Estimates from a network trained on simulations for possibly hypothetical materials (not calculations).

Task: estimate the ML-r²SCAN+U result for Ni(IO3)2 [#4].
Answer: formation energy -0.6 eV/atom

Task: estimate the ML-HSE06 result for a (010)-oriented ScF3 surface [#62] (from the bulk band edges).
Answer: ionization potential 11.9 eV

Task: estimate the ML-r2SCAN result for Ca3Pd6Sn2 [#229].
Answer: bulk modulus 82 GPa

Q: What does ML-HSE06 give for N replacing Se in MgCd2Se2S [#36] (remark: further charges may be stable)?
A: The transition level above valence band (0/-1) is 0.6 eV.

Q: What does ML-r²SCAN+rVV10 give for monolayer WS2 on Y(0001)?
A: The unrelaxed work of separation is 1.8 J/m².

Task: estimate the ML-r2SCAN result for a (100)-oriented Cu2ZrAl surface [#225].
Answer: surface energy 2.0 J/m2

Q: What does ML-HSE06 give for a missing Hf atom in HfV3O9 [#5] (remark: further charges may be stable)?
A: The transition level above valence band (0/-1) is 0.9 eV.

Task: estimate the ML-r²SCAN+rVV10 result for Rb5S3F [P4/ncc].
Answer: electron effective mass 0.9 m_e

Task: estimate the ML-r2SCAN result for As at infinite dilution in Sr [#141].
Answer: heat of solution from its element -2.2 eV

Task: estimate the ML-r2SCAN result for (Ce,Na)Ox-inserted amorphous SiO2/HfO2 (inserted cations: 75% Ce, 25% Na) (remark: a learned potential made the glass; this method failed a lab check; the HfO2 is largely crystalline).
Answer: threshold shift -0.71 V

Q: What does ML-r²SCAN+rVV10 give for CuHgOCl [#51]?
A: The electron effective mass is 0.6 m_e.

Q: What does ML-r2SCAN give for FrRb2Ag3As2 [#166]?
A: The mean lattice thermal conductivity with one isotope of each element at 300 K by the Boltzmann equation in r2SCAN is 0.7 W/(m K).